crystal  space group  system  method  remark  formation energy with Fermi level in mid gap [eV]
Tm$_6$UO$_{12}$  R$\bar{3}$, #148  Tm self-interstitial ($\mathrm{Tm_{i}}$), in the growth that favours it most  ML-r²SCAN with HSE06 band edges  further charges may be stable  1.38